Output of a DFT surrogate (not simulated directly):

1. C₄H₈MgN₂O₈S (space group Fdd2): ML-r2SCAN+rVV10 energy separation between the two highest valence bands 0.001 eV
2. Rb₂ZnRhF₆ (space group P2₁/c): ML-r²SCAN energy separation between the two highest valence bands 0.002 eV
3. C₅H₈FNO₂ (space group P2₁2₁2₁): ML-r2SCAN+rVV10 energy separation between the two highest valence bands 0.000 eV
4. YAsS₃ (space group Pna2₁): ML-r²SCAN energy separation between the two highest valence bands 0.117 eV